Rough figures, taken from calculations and perturbed at random.

Question: For the C–B complex ($\mathrm{C_{O}}$–$\mathrm{B_{Si}}$) in alpha-quartz SiO$_2$, what is the binding energy of the complex (positive means attraction) for $\mathrm{B_{Si}}^{-1}$ + $\mathrm{C_{O}}^{-1}$ → ($\mathrm{B_{Si}}$–$\mathrm{C_{O}}$)$^{-2}$ in approximate DFT-r2SCAN? Answer: -1.0 eV.
Modelling As in place of P at the interface of In0.5Al0.5P on In0.5Ga0.5P(001) (1.55×10¹⁴ per cm²) with approximate DFT-r2SCAN, one finds that the E$_{seg}$ (relative to bulk In$_{0.5}$Al$_{0.5}$P) is -0.1 eV.
The value we adopt for the approximate DFT-r2SCAN E$_{mig}$ within the (0 0 1) plane of Mg interstitial migration in BN (P6$_3$/mmc, hexagonal, q=+2) is about 0.33 eV.
Within approximate DFT-HSE06, the shift of the VBO and CBO (In$_{0.5}$Al$_{0.5}$As − In$_{0.5}$Ga$_{0.5}$As) for N in place of As at the interface of In0.5Al0.5As on In0.5Ga0.5As(001) (1.44×10¹⁴ per cm²) comes to about 0.01 eV.
Density functional theory with approximate DFT-r2SCAN puts the (+1/0) donor level above the valence band for Ga on Al's site next to Zr on Al's site in wurtzite AlN (P63mc) at about 4.40 eV.
Approximate DFT-HSE06 binding energy of the complex (positive means attraction) for Fermi energy at the valence band edge for the Y–La complex ($\mathrm{Y_{Zr}}$–$\mathrm{La_{Zr}}$) in zircon-type ZrSiO$_4$ (remark: a lower state of La_Zr–Y_Zr(+1) may be missing): about 0.07 eV.
Going by approximate HSE06 + spin-orbit coupling, the conduction band lineup (Hg$_{0.3125}$Zn$_{0.6875}$Se measured from ZnSe$_{0.9375}$Te$_{0.0625}$) for a ZnSeTe (Te fraction 0.0625)/HgZnSe (Hg fraction 0.3125) heterostructure, coherently strained to (001)-oriented ZnSe$_{0.9375}$Te$_{0.0625}$ should be -0.61 eV.
Evaluating the total energy with the impurity replacing Ga in the first atomic layer of GaAs minus that with it at the main interface site for a substitutional Sc impurity (Ga or In site) at the In$_{0.25}$Ga$_{0.75}$As/GaAs(001) interface (1.56×10¹⁴ cm⁻²) with approximate DFT-r2SCAN gives about 0.25 eV.
Approximate DFT-HSE06 | W on In's site next to a vacancy of In in bixbyite In2O3 (Ia-3) (remark: the host may rearrange around W_In–v_In(+3)) | (+3/0) transition level below the conduction band | 1.2 eV
In the case of Sn interstitial migration in MoS$_2$ (P6$_3$/mmc, bulk 2H, q=0, unpaired electrons: 2) (remark: r2SCAN's barrier changed by -0.24 eV from the smaller supercell to the larger, so it may not be converged in the cell's size; In r2SCAN, at the lowest form, 2.0 electrons are in levels that lie above the host's conduction edge or under 0.15 eV below it, so they may be the host's, and the defect may not hold this charge there; In r2SCAN, at the highest saddle, 1.0 electrons are in levels that lie above the host's conduction edge or under 0.15 eV below it, so they may be the host's, and the defect may not hold this charge there; If the spin changes on the way, to 0 unpaired electrons, the barrier in r2SCAN could be as low as 0.82 eV), the E$_{mig}$ within the (0 0 1) plane from approximate DFT-r2SCAN is 0.88 eV.
According to approximate DFT-HSE06, the dopant segregation energy (interface minus Ge bulk) for Cl as an interstitial at the interface of GaAs on Ge(110) (1.46×10¹⁴ per cm²) equals about -0.4 eV.
The approximate DFT-HSE06 dopant segregation energy (interface minus Si bulk) for substitutional Se on Ge or Si sites at the Ge/Si(001) interface (1.69×10¹⁴ cm⁻²) is about 0.0 eV.
For a system consisting of a LaOI/GaSe van der Waals heterostructure (remark: this method failed a lab check: barrier for holes), the approximate r2SCAN+rVV10 with HSE06 band edges valence band lineup (GaSe measured from LaOI) is 0.73 eV.
For C for Si in plane 4 (site 1, with 4 Si as neighbours) at a contact of amorphous Ti0.50Si0.50 on Si, wide sample 5, the approximate r2SCAN (VASP, relaxed, cutoff ev: 450) electron Schottky barrier shift Δφ$_{Bn}$ is -0.1 eV.
